Properties predicted by machine learning (not first-principles results).

1. orthorhombic Ag2SiO3 (010) on TiO2 (112) (I41/amd): ML-r2SCAN+rVV10 with HSE06 band edges valence offset (film less substrate) 1.1 eV
2. rock-salt KF (100) on tetragonal BaTiO3 (100): ML-r2SCAN+rVV10 with HSE06 band edges valence offset (film less substrate) -2.9 eV
3. P-4m2 InGaAs2(100) [zincblende (110)] on Fd-3m Si(100): ML-r2SCAN+rVV10 with HSE06 band edges valence offset (film less substrate) 0.0 eV
4. β-PbF2 (111) on rhombohedral BiFeO3 (11-20): ML-r2SCAN+rVV10 with HSE06 band edges valence offset (film less substrate) -1.0 eV
5. orthorhombic LaYO3 (110) on cubic GaSb (110): ML-r2SCAN+rVV10 with HSE06 band edges valence offset (film less substrate) -3.0 eV
6. tetragonal AgAlS2 (101) on trigonal BaMg2Sb2 (0001): ML-r2SCAN+rVV10 with HSE06 band edges valence offset (film less substrate) -1.4 eV
7. β-PbF2 (110) on rhombohedral AlF3 (11-20): ML-r2SCAN+rVV10 with HSE06 band edges valence offset (film less substrate) 3.5 eV
8. Pnma YF3(101) on P-3m1 Nd2O3(0001): ML-r2SCAN+rVV10 with HSE06 band edges (remark: 4f levels left out) valence offset (film less substrate) -3.8 eV
9. tetragonal InGaAs2 (100) [zincblende (110)] on cubic Si (110): ML-r2SCAN+rVV10 with HSE06 band edges valence offset (film less substrate) 0.1 eV
10. SiC (100) (F-43m) on cubic MgSe (100): ML-r2SCAN+rVV10 with HSE06 band edges valence offset (film less substrate) 0.4 eV
11. tetragonal CaMoO4 (001) on X1-La2SiO5 (100): ML-r2SCAN+rVV10 with HSE06 band edges valence offset (film less substrate) -0.9 eV
12. orthorhombic Ta3N5 (001) on cubic BaZrO3 (100): ML-r2SCAN+rVV10 with HSE06 band edges valence offset (film less substrate) 1.5 eV